ML-HSE06, on the structure from r2SCAN predicts that triclinic C16H23N3O6 (P1, #1) has a high-frequency dielectric constant (HSE06) of 2.55. ML-r²SCAN predicts that orthorhombic Mg2HfOS3 (Immm, #71) has an optical dielectric constant of 5.51. ML-r²SCAN gives Ba2Mn2ClF7 (P21/m) a clamped-ion permittivity ε_∞ computed with the r2SCAN functional of 2.63. ML-HSE gives monoclinic Ba4PtSn11O16 (Pm, #6) an optical dielectric constant of 5.30. ML-r²SCAN gives monoclinic Ca2BiAgO6 (C2/m, #12) an optical dielectric constant of 5.75. ML-r²SCAN gives tetragonal Tl4Cd3F10 (I4/mmm, #139) an optical dielectric constant of 3.17. ML-HSE predicts that Tl6IrO12 (R-3) has an optical dielectric constant of 7.37. ML-r²SCAN gives UTlPO6 (Cmcm) a clamped-ion permittivity ε_∞ computed with the r2SCAN functional of 3.62. ML-r²SCAN predicts that tetragonal CsAl2ZnRh5Se12 (P-42m, #111) has an optical dielectric constant of 10.7. ML-r²SCAN predicts that tetragonal KLiGa2Po4 (I-4, #82) has a clamped-ion permittivity ε_∞ computed with the r2SCAN functional of 9.0. ML-r2SCAN+U and HSE06 gives orthorhombic NaHfF4 (Pbcn, #60) an optical dielectric constant of 2.28. ML-r2SCAN+U and HSE06 gives monoclinic MnIn2F8 (P21/c, #14) an optical dielectric constant of 2.31. ML-HSE gives trigonal Ca5Ta4O15 (P-3m1, #164) an optical dielectric constant of 4.04. ML-r²SCAN predicts that tetragonal Cs2Li2SiO4 (P42nm, #102) has a clamped-ion permittivity ε_∞ computed with the r2SCAN functional of 2.90. ML-HSE predicts that orthorhombic Al3AgTe6Au2 (Ibam, #72) has an optical dielectric constant of 7.95. ML-B3LYP gives orthorhombic Co5O6(LaO3) (Cmc21, #36) an optical dielectric constant of 6.18. ML-HSE predicts that rhombohedral Zn2GaTaO6 (R3, #146) has an optical dielectric constant of 4.28. ML-HSE predicts that AgGaSiS4 (I-4) has an optical dielectric constant of 5.21. ML-r²SCAN predicts that KGeBS4 (P21) has a clamped-ion permittivity ε_∞ computed with the r2SCAN functional of 4.25. ML-r²SCAN predicts that triclinic Na2CaS3O (P1, #1) has a clamped-ion permittivity ε_∞ computed with the r2SCAN functional of 3.76. ML-HSE gives orthorhombic SrMg2CrN4 (Pmn21, #31) an optical dielectric constant of 5.19. ML-HSE predicts that Sr2CuWO6 (I4/m) has an optical dielectric constant of 4.34. ML-r²SCAN predicts that BaGa2Sb2O7 (R32) has an optical dielectric constant of 3.39. ML-r²SCAN predicts that AuRhS2 (P2/c) has a clamped-ion permittivity ε_∞ computed with the r2SCAN functional of 15.3.